TcNi8Mg27O36 (P4/mmm)
functional: ML-r2SCAN+U
electron DOS mass mde: 8.5 m0

ordered Cs1.5Na1.5VO4 (Pmn21)
functional: ML-r2SCAN+rVV10
electron DOS mass mde: 9.8 m0

NaYSe2O8 (C2/m)
functional: ML-r2SCAN
electron DOS mass mde: 0.66 m0

K5V2O12 (P1)
functional: ML-r2SCAN
electron DOS mass mde: 16.0 m0

SO3 (Im-3)
functional: ML-r2SCAN
electron DOS mass mde: 0.88 m0

C9H11N3Mo2 (C2)
functional: ML-r2SCAN+rVV10
electron DOS mass mde: 6.0 m0

Ba3Cr2ZrO9 (C2)
functional: ML-r2SCAN+U+rVV10
electron DOS mass mde: 13.6 m0

Ca9Sr2BaSe8S4 (C2/m)
functional: ML-r2SCAN+rVV10
electron DOS mass mde: 0.92 m0

LiCsCCl6 (P312)
functional: ML-r2SCAN+U+rVV10
electron DOS mass mde: 4.0 m0

Ca20Te9S5O6 (P-4m2)
functional: ML-r2SCAN+rVV10
electron DOS mass mde: 0.82 m0

AlLuBeSe4 (I-4)
functional: ML-r2SCAN
electron DOS mass mde: 1.25 m0

CdMnC2O6 (R-3)
functional: ML-r2SCAN+U
electron DOS mass mde: 0.82 m0

PbAuFrS3 (Cmcm)
functional: ML-r2SCAN+rVV10
electron DOS mass mde: 0.81 m0

C14H9BrP2 (P21)
functional: ML-r2SCAN+rVV10
electron DOS mass mde: 5.5 m0

SnOSe (P4/nmm)
functional: ML-r2SCAN
electron DOS mass mde: 0.231 m0

NaYbSiS4 (P21)
functional: ML-r2SCAN
electron DOS mass mde: 12.8 m0

ISbS3 (P-31m)
functional: ML-r2SCAN+rVV10
electron DOS mass mde: 0.92 m0

FrGdO2 (P63/mmc)
functional: ML-r2SCAN
electron DOS mass mde: 0.85 m0

Pa3BrO8 (C2/m)
functional: ML-r2SCAN+rVV10
electron DOS mass mde: 9.7 m0

LiYHf2O6 (C2/c)
functional: ML-r2SCAN
electron DOS mass mde: 1.00 m0

Rb2HfP2S6 (P21/c)
functional: ML-r2SCAN+rVV10
electron DOS mass mde: 3.2 m0

NaPdS2O8 (C2/m)
functional: ML-r2SCAN
electron DOS mass mde: 6.5 m0

Nb3SI7 (R-3m)
functional: ML-r2SCAN+rVV10
electron DOS mass mde: 2.9 m0

NH4PbCl3 (R3)
functional: ML-r2SCAN
electron DOS mass mde: 1.03 m0